Estimates, from a fitted model

For each compound: ML-estimated heat conductivity [W/(m K)]; ML-estimated formation enthalpy [eV/atom]; ML-estimated volume per atom [Å³ per atom]; ML-estimated elastic modulus [GPa]; ML-estimated highest optical phonon frequency [meV]
YbMg2Te2: 1.58, -1.14, 28.8, 57, 30.2
Li3Ti2Cl3O13: 1.64, -1.41, 12.87, 53, 132
SrGa2P2: 5.9, -0.82, 22.4, 110, 42.4
Pb0.2Sn0.8S: 0.63, -0.50, 24.7, 49, 33.4
Sr5Al2As6: 1.29, -1.13, 27.5, 69, 41.6
Co3O6Si2: 4.04, -2.17, 10.57, 160, 121
NaCuSe3.2SO0.8F: 0.80, -0.80, 20.9, 30, 91.9
InCuI2: 0.91, -0.42, 32.0, 27, 21.9
K2SnAs2: 1.27, -0.48, 33.0, 25, 30.6
SiCoWO6: 3.71, -2.29, 11.09, 170, 134
MoHg2P12: 3.45, -0.14, 19.24, 90, 65.4
AlCoSn: 23.7, -0.27, 16.82, 160, 42.0
MnCuW3: 23.8, 0.10, 14.54, 290, 37.3
Ca0.5Sr0.5F2: 4.36, -4.24, 14.88, 90, 43.7
Ca5P3S12F: 1.21, -1.56, 21.8, 53, 81.2
Lu4Ag3Sb3Te12: 0.65, -0.71, 30.1, 47, 20.4